Approximate values: calculated results with some random noise added.

For vacancy-mediated S diffusion on the N sublattice in AlN (aluminum nitride) (charge state +2) (remark: The guest and the vacancy have formal charges of one sign, so they may repel, and be kept together only by the definition), the approximate r2SCAN meta-GGA migration barrier in the (0 0 1) plane is 4.8 eV.
Question: For the Ge/AlAs1−xPx (x = 0.0625) heterojunction, strained to Ge (110) (remark: this method failed a lab check: barrier for electrons), what is the conduction band offset (AlAs0.9375P0.0625 relative to Ge) in approximate HSE06 + spin-orbit coupling? Answer: 0.02 eV.
For the pair binding energy for neutral defects (isolated defects minus complex) for an As-for-Si substitution next to a vanadium-for-Si substitution in 4H-silicon carbide, the approximate HSE06 hybrid DFT value is 1.92 eV.
Question: For substitutional Be on the Al or Ga site at the Al0.5Ga0.5As/GaAs(001) heterointerface (sheet concentration of 0.78×10¹⁴ atoms/cm²), what is the dopant energy at the interface relative to that in bulk GaAs in approximate r2SCAN meta-GGA? Answer: about 0.03 eV.
Checked the approximate r²SCAN+rVV10 with HSE06 band edges valence band offset (ZrS2 relative to HfSeS) for a vertical HfSeS/ZrS2 heterostructure of monolayers (remark: this method failed a lab check: barrier for holes) and got about -0.55 eV.
The short answer is that the approximate HSE06 hybrid DFT pair binding energy for Fermi level in the middle of the gap (isolated defects minus complex) for the P–P complex (P_Si–P_Si) in hafnon (hafnium orthosilicate) is about 0.06 eV.
Turning to F on O's site next to F on O's site in theta-Al2O3 (C2/m), the approximate HSE06 hybrid DFT pair binding energy for Fermi level at the conduction band minimum (isolated defects minus complex) amounts to about 0.9 eV.
For the pair binding energy for neutral defects (isolated defects minus complex) of the Ga–Sb complex (Ga_Si–Sb_Si) in Si (silicon), approximate HSE06 hybrid DFT yields about 1.81 eV.
For the InxAl1−xP (x = 0.75)/InxAl1−xAs (x = 0.1875) heterojunction, strained to InP (001), the conduction band offset (In0.1875Al0.8125As relative to In0.75Al0.25P) at the approximate HSE06 + spin-orbit coupling level of theory is 0.3 eV.
The approximate r2SCAN meta-GGA value of the metastable (2+/+) charge transition level above the VBM for Hf on Al's site next to a vacancy of O in θ-Al2O3 (C2/m) is 1.58 eV.
With exchange and correlation described by approximate r2SCAN meta-GGA, the dopant energy at the interface relative to that in bulk In0.5Al0.5P for Cd replacing Al, Ga or In at the interface of In0.5Al0.5P grown on (001) In0.5Ga0.5P (sheet concentration of 1.55×10¹⁴ atoms/cm²) is about 0.01 eV.
